compound & space group & system & functional & formation enthalpy [eV] \\
\hline
Ca3Ir4Ge4 & I-43m & neutral Ir vacancy, Ir-rich & ML-r2SCAN meta-GGA & 1.59 \\